Machine-learning estimates, not calculations

According to surrogate HSE06, the N-Ni pair (N_O–Ni_i) in m-zirconia (remark: shallow levels aren't counted) has a transition level above valence band (+4/+3) of 1.2 eV.
At the surrogate HSE06 level, the Ga-La pair (Ga_O–La_Ge) in tetragonal germanium dioxide (remark: shallow levels aren't counted) shows a transition level above valence band (-1/-2) of 3.49 eV.
According to estimated HSE06, the Fe-Cu pair (Fe_Al–Cu_i) in theta-alumina (C2/m) (remark: shallow levels aren't counted) has a transition level above valence band (+3/+2) of 0.11 eV.
According to ML-estimated HSE06, Be on Hf's site next to Ni on Si's site in HfSiO4 (I41/amd) (remark: shallow levels aren't counted) has a transition level above valence band (+2/+1) of 0.37 eV.